crystal  symmetry  functional  result
orthorhombic Ra2CsFeO4  Pnnm  ML-r2SCAN  mh* 12.4 mₑ
monoclinic AlS2  P2_1/c  ML-r²SCAN+rVV10  mh* 1.67 mₑ
rhombohedral BaUCl6  R-3  ML-r²SCAN+U+rVV10  mh* 25.0 mₑ
orthorhombic TmCuS2  Pnma  ML-r²SCAN+rVV10  mh* 1.13 mₑ
RbTcO2F4  P-421m  ML-r²SCAN+rVV10  mh* 37 mₑ
AuScS2  P63/mmc  ML-r2SCAN  mh* 0.60 mₑ
triclinic Gd2MgV4MoO15  P1  ML-r²SCAN+U  mh* 8.2 mₑ
PbSn2TeSe2  Pnma  ML-r²SCAN+rVV10  mh* 0.36 mₑ
tetragonal K3NbSe4  P-42_1c  ML-r²SCAN+rVV10, without spin-orbit coupling, averaged at 300 K, over all directions  avg. mh* 1.63 mₑ
monoclinic RbCeHfSe4  P2/m  ML-r²SCAN+rVV10  mh* 19.0 mₑ
FrSn2Cl5  I4/mcm  ML-r²SCAN+rVV10  mh* 3.00 mₑ
monoclinic ScIrO4  P2_1/c  ML-HSE06  mh* 2.53 mₑ
rhombohedral ordered Na0.5Li0.5SrBr3  R3  ML-r²SCAN+rVV10  mh* 5.5 mₑ
monoclinic Cs2SnF4  P2_1/c  ML-r2SCAN  mh* 3.3 mₑ
C18H16N2O  P-1  ML-r²SCAN+rVV10  mh* 8.8 mₑ
monoclinic ordered Hf0.75Zr0.25TlF7  C2/m  ML-r2SCAN  mh* 9.9 mₑ